Predictions of a model fitted to DFT (not calculations)

[ML-DFT (r2SCAN)] CoFeAl2O6 [Pc]: ΔE_f = -2.4 eV atom⁻¹
[ML-r²SCAN with HSE06 band edges] NbC/Ge (001) interface (remark: this method failed a lab check): electron barrier height = 0.6 eV
[ML-hybrid DFT (HSE06)] Y2UPuO8 [Pmmm]: predicted bandgap = 2.3 eV
[ML-r²SCAN+rVV10 with HSE06 band edges] La2Sn2O7 (100)/BaSnO3 (110) interface: VBO (La2Sn2O7 relative to BaSnO3) = 0.4 eV
[ML-DFT (r2SCAN)] ScAs/CdSe (0001) interface: interfacial energy σ = -0.3 J m⁻²
[ML-r²SCAN with HSE06 band edges] ScSe on H-terminated diamond(001) (remark: this method failed a lab check): electron barrier height = 4.8 eV
[ML-r²SCAN+rVV10] amorphous Si83Co17 oxynitride with 59% N (remark: a learned potential made the glass): elastic modulus = 173 GPa
[ML-r²SCAN+rVV10] YTe6AsPt [P-31m]: bulk modulus B = 38 GPa
[ML-DFT (r2SCAN)] CaNiCu4 [P-6m2]: predicted bandgap = 0.0 eV
[ML-r²SCAN+rVV10] amorphous In45Ga26Au18Sn11 oxide (remark: a learned potential made the glass): density (d) = 6.9 g/cm3
[ML-DFT (r2SCAN)] Sr16CrTi7O32 [P1], (001) facet: γ_surf = 0.9 J m⁻²
[ML-DFT (r2SCAN)] Ba18Lu2Zn7Pd6 [P-3m1]: intrinsic resistivity at 300 K = 136 μΩ cm
[ML-HSE06 with spin–orbit coupling] ZnTe0.5S0.5/Al0.125Ga0.875As0.1875Sb0.8125 heterojunction, pseudomorphic on GaAs(001) (remark: this method failed a lab check): VBO (ZnS0.5Te0.5 relative to Al0.125Ga0.875As0.1875Sb0.8125) = -1.3 eV
[ML-r²SCAN+rVV10] GeTeSe glass (atomic ratio Ge:Te:Se = 5:43:52) (remark: a learned potential made the glass): density (d) = 5.0 g/cm3
[ML-DFT (r2SCAN)] Rb4La3SiAgO10 [P2/m]: mean κ_lat at 300 K with no phonon–isotope scattering (r2SCAN phonon BTE) = 1.8 W m⁻¹ K⁻¹
[ML-DFT (r2SCAN)] KCoTe2 [R-3m]: average electron effective mass = 0.6 m0